Machine-learning estimates, not calculations

When the Cu–F complex (Cu_i–F_i) in monoclinic HfO2 in No. 14 is calculated with ML-estimated hybrid DFT (HSE06) (remark: shallow levels aren't counted), the transition level above valence band (0/-2) is 5.06 eV.
When the Sr–W complex (Sr_Al–W_Al) in θ-Al2O3 in No. 12 is calculated with ML-hybrid DFT (HSE06), the binding energy (positive if they attract) (Sr_Al(-1) + W_Al(+2) → Sr_Al–W_Al(+1)) is 1.12 eV.
We ran surrogate hybrid DFT (HSE06) on the Se–vacancy complex (Se_C–Va_Si) in 4H-SiC (remark: shallow levels aren't counted) and found that its transition level above valence band (-1/-2) is 2.51 eV.
When the Mg–P complex (Mg_Si–P_O) in alpha-quartz SiO2 in No. 154 is calculated with estimated hybrid DFT (HSE06), the binding energy (positive if they attract) (Mg_Si(-2) + P_O(0) → Mg_Si–P_O(-2)) is 0.61 eV.
We ran surrogate hybrid DFT (HSE06) on the Nb–Na complex (Nb_Si–Na_i) in diamond cubic Si (remark: shallow levels aren't counted) and found that its transition level above valence band (+1/0) is 1.04 eV.